Q: What does ML-HSE06 + spin-orbit coupling give for InAs0.0625P0.9375/In0.875Al0.125As on In0.6875Ga0.3125As(001) (remark: this method failed a lab check)?
A: The hole barrier from the first layer into the second is -0.35 eV.

Q: What does ML-HSE06 + spin-orbit coupling give for the junction between ZnSe and ZnTe0.625S0.375 grown on GaAs(110) (remark: this method failed a lab check)?
A: The hole barrier from the first layer into the second is -0.78 eV.

Task: estimate the ML-HSE06 + spin-orbit coupling result for Al0.125Ga0.875P0.625Sb0.375/In0.5625Al0.4375P on In0.375Al0.625As(001) (remark: this method failed a lab check).
Answer: hole barrier from the first layer into the second 0.82 eV

Task: estimate the ML-HSE06 + spin-orbit coupling result for the junction between In0.25Ga0.75As0.25Sb0.75 and GaSb grown on InAs0.8125P0.1875(001) (remark: this method failed a lab check).
Answer: hole barrier from the first layer into the second -0.09 eV